Machine-learning estimates, not calculations

formula & theory & remark & work of separation per unit area [J/m2] \\
\hline
P63/mcm Zr5Al3C(10-10) on Pnma LaScO3(001) & ML-predicted r2SCAN+rVV10 & this method failed a lab check: work of separation & 1.85 \\
Cmcm ScGe2 (021)/Pm-3m SrTiO3 (110) junction & ML-predicted r2SCAN+rVV10 & this method failed a lab check: work of separation & 1.34 \\
P63/m Nb3S4 (10-10)/P4/mmm K2PtCl4 (001) junction & ML-predicted r2SCAN+rVV10 & this method failed a lab check: work of separation & 1.29 \\
P-6m2 TaN (11-20)/F-43m ZnSe (110) junction & ML-predicted r2SCAN+rVV10 & this method failed a lab check: work of separation & 1.52 \\
Fm-3m NdSb (100)/P-4m2 AlGaAs2 (001) [zincblende (100)] junction & ML-predicted r2SCAN+rVV10 & this method failed a lab check: work of separation & 0.89 \\
P21/c MoO2 (010)/C2/m TaAs2 (20-1) junction & ML-predicted r2SCAN+rVV10 & - & 0.84 \\
Cmcm TiSi2(010) on Pm-3m PrHg(111) & ML-predicted r2SCAN+rVV10 & - & 2.37 \\
Fd-3m TiW (110) [bcc (110)]/I41/amd Sn (100) junction & ML-predicted r2SCAN+rVV10 & - & 3 \\
P63/mmc MnSb(10-10) on Pm-3m ErMg(100) & ML-predicted r2SCAN+rVV10 & - & 2.33 \\
Fm-3m ThSe(100) on Cmcm VB(010) & ML-predicted r2SCAN+rVV10 & - & 2.58 \\
I4/mmm Gd2BiO2(001) on Fd-3m LaRh2(110) & ML-predicted r2SCAN+rVV10 & - & 2.77 \\
Fm-3m Ir2P (100)/R-3m KDyS2 (10-11) junction & ML-predicted r2SCAN+rVV10 & this method failed a lab check: work of separation & 1.4 \\
Fm-3m Ca (111)/R3m InSe (0001) junction & ML-predicted r2SCAN+rVV10 & this method failed a lab check: work of separation & 1.81 \\
I4/mcm Ta2B (001)/P6222 NbSi2 (0001) junction & ML-predicted r2SCAN+rVV10 & - & 4.55 \\
Pm-3m ZrRu (110)/C2/m NbSb2 (20-1) junction & ML-predicted r2SCAN+rVV10 & - & 2.61 \\
Cmcm Fe3Al2Si4 (021)/P42/mnm ZnF2 (110) junction & ML-predicted r2SCAN+rVV10 & this method failed a lab check: work of separation & 1.17 \\
R-3m CaCN2 (11-20)/R-3m RbSmO2 (0001) junction & ML-predicted r2SCAN+rVV10 & - & 0.2 \\
C2/m TaSb2 (10-1)/R-3m LaCuO2 (01-12) junction & ML-predicted r2SCAN+rVV10 & this method failed a lab check: work of separation & 0.62 \\
F-43m ScNiSb(110) on Pnma NaMgF3(001) & ML-predicted r2SCAN+rVV10 & - & 0.73 \\
P63/mmc Ru (10-11)/Im-3m Mo (110) junction & ML-predicted r2SCAN+rVV10 & - & 6.11 \\
Fd-3m C (110)/Pbam Pb3O4 (100) junction & ML-predicted r2SCAN+rVV10 & - & 2.32 \\
Fm-3m TbAs (100)/R3m GeTe (11-20) junction & ML-predicted r2SCAN+rVV10 & this method failed a lab check: work of separation & 0.57 \\
P63/mmc Lu(10-10) on P6/mmm ThIr5(0001) & ML-predicted r2SCAN+rVV10 & - & 5.88 \\
Pm-3m TiRe(110) on P42/mnm TiO2(110) & ML-predicted r2SCAN+rVV10 & this method failed a lab check: work of separation & 2.46 \\
I4/mmm In (110)/I4/mmm Ba4Sb2O (001) junction & ML-predicted r2SCAN+rVV10 & this method failed a lab check: work of separation & 0.9 \\
P213 PtAl (100)/Pca21 ZrO2 (110) junction & ML-predicted r2SCAN+rVV10 & this method failed a lab check: work of separation & 1.71 \\
P-6m2 MoC (11-20)/Pnma PdGe (011) junction & ML-predicted r2SCAN+rVV10 & - & 2.52 \\
Fm-3m Co2MnGe (100)/P4/mmm NbIr (101) junction & ML-predicted r2SCAN+rVV10 & - & 4.72 \\
I4/m Zr5Te4 (100)/Fd-3m ZrW2 (110) junction & ML-predicted r2SCAN+rVV10 & - & 2.13 \\
I4/mmm WSi2 (101)/P63/mmc Sr (0001) junction & ML-predicted r2SCAN+rVV10 & - & 2.28 \\
I4/mmm Ca4P2O (001)/Fm-3m CdO (100) junction & ML-predicted r2SCAN+rVV10 & - & 1.18 \\
Pm-3m LuPd (111)/R-3m NaRhO2 (0001) junction & ML-predicted r2SCAN+rVV10 & this method failed a lab check: work of separation & 0.85 \\